Surrogate-model predictions

2H-MoS2, Mo-site Ga adjacent to S-site Se
functional: surrogate DFT-HSE06
binding energy (positive if they attract) (Ga_Mo(-2) + Se_S(0) → Ga_Mo–Se_S(-2)): 0.04 eV

hexagonal GaN, Ga-site Lu adjacent to the Ga vacancy
functional: ML-DFT-HSE06
binding energy (positive if they attract) (Lu_Ga(0) + v_Ga(+1) → Lu_Ga–v_Ga(+1)): 0.38 eV

zinc blende CdTe, Te-site S adjacent to the Te vacancy
functional: surrogate DFT-HSE06
binding energy (positive if they attract) (Fermi level at mid-gap): 0.09 eV

C-type Y2O3, Y-site P adjacent to a Na interstitial defect
functional: estimated DFT-HSE06
binding energy (positive if they attract) (P_Y(0) + Na_i(+1) → P_Y–Na_i(+1)): 0.6 eV

diamond cubic Si (Fd-3m), S on a lattice site adjacent to a Mn interstitial defect
functional: ML-estimated DFT-HSE06
binding energy (positive if they attract) (S_Si(0) + Mn_i(0) → S_Si–Mn_i(0)): 1.5 eV

HfZrO4 (Pc), In on Zr's site next to a vacancy of Hf, an ordered alloy
functional: estimated DFT-HSE06
binding energy (positive if they attract) (In_Zr(-1) + v_Hf(0) → In_Zr–v_Hf(-1)): 0.45 eV

zinc blende InP (F-43m), Be interstitial defect adjacent to a Mn interstitial defect
functional: estimated DFT-HSE06
binding energy (positive if they attract) (Be_i(+2) + Mn_i(0) → Be_i–Mn_i(+2)): 0.29 eV

HfO2 (Pca2_1), O vacancy adjacent to a Li interstitial defect
functional: estimated DFT-HSE06
binding energy (positive if they attract) (Fermi level at the host's own trapped hole's level): -0.02 eV

zinc-blende GaAs (F-43m), Ni on Ga's site next to Si on As's site
functional: ML-predicted DFT-HSE06
binding energy (positive if they attract) (Ni_Ga(-1) + Si_As(-1) → Ni_Ga–Si_As(-2)): -0.36 eV

3C-SiC, Be interstitial defect adjacent to a Cr interstitial defect
functional: ML-estimated DFT-HSE06
binding energy (positive if they attract) (Be_i(+2) + Cr_i(+1) → Be_i–Cr_i(+3)): -0.35 eV

wurtzite ZnO, Zn-site B adjacent to Zn-site Ni
functional: ML-DFT-HSE06
binding energy (positive if they attract) (B_Zn(+1) + Ni_Zn(+1) → B_Zn–Ni_Zn(+2)): -0.18 eV

monoclinic ZrO2, Zr-site Nb adjacent to Zr-site W
functional: ML-estimated DFT-HSE06
binding energy (positive if they attract) (Nb_Zr(0) + W_Zr(0) → Nb_Zr–W_Zr(0)): 0.09 eV

BN (F-43m), Lu on B's site next to interstitial F
functional: surrogate DFT-HSE06
binding energy (positive if they attract) (Lu_B(0) + F_i(-1) → Lu_B–F_i(-1)): 1.12 eV

cubic diamond (C), Si on a lattice site adjacent to a Cr interstitial defect
functional: ML-DFT-HSE06
binding energy (positive if they attract) (Si_C(0) + Cr_i(0) → Si_C–Cr_i(0)): 0.79 eV

beta-Ga2O3, Ga-site Y adjacent to the O vacancy
functional: ML-estimated DFT-HSE06
binding energy (positive if they attract) (Fermi level at the host's own trapped hole's level): 0.21 eV

rutile (TiO2), Ti-site Sc adjacent to a Li interstitial defect
functional: ML-DFT-HSE06
binding energy (positive if they attract) (between neutral defects): 3.11 eV

CuAu-type In0.5Ga0.5As, In-site La adjacent to Ga-site Re, atomically ordered alloy
functional: surrogate DFT-HSE06
binding energy (positive if they attract) (Fermi level at the valence band's top): 0.06 eV

tetragonal SrTiO3 (I4/mcm), Sr-site Mo adjacent to a vanadium interstitial defect
functional: estimated DFT-HSE06
binding energy (positive if they attract) (Mo_Sr(+2) + vanadium_i(+3) → Mo_Sr–vanadium_i(+5)): 0.33 eV

theta-Al2O3, Al-site As adjacent to Al-site Si
functional: estimated DFT-HSE06
binding energy (positive if they attract) (As_Al(+2) + Si_Al(+1) → As_Al–Si_Al(+3)): -1.06 eV

wurtzite AlN (P63mc), As on N's site next to C on N's site
functional: ML-estimated DFT-HSE06
binding energy (positive if they attract) (As_N(+3) + C_N(+1) → As_N–C_N(+4)): 1.46 eV

sinoite (Si2N2O), Si-site K adjacent to Si-site Li
functional: ML-estimated DFT-HSE06
binding energy (positive if they attract) (between neutral defects): 3.58 eV

HfSiO4 (I41/amd), In on Hf's site next to a vacancy of Hf
functional: ML-estimated DFT-HSE06
binding energy (positive if they attract) (Fermi level at mid-gap): -1.24 eV

InGaZnO4 (P2/m), Ga-site Sc adjacent to Zn-site Zr, atomically ordered alloy
functional: ML-DFT-HSE06
binding energy (positive if they attract) (Sc_Ga(0) + Zr_Zn(+2) → Sc_Ga–Zr_Zn(+2)): 0.13 eV

bixbyite In2O3 (Ia-3), In-site La adjacent to a F interstitial defect
functional: estimated DFT-HSE06
binding energy (positive if they attract) (La_In(+1) + F_i(0) → La_In–F_i(+1)): 0.75 eV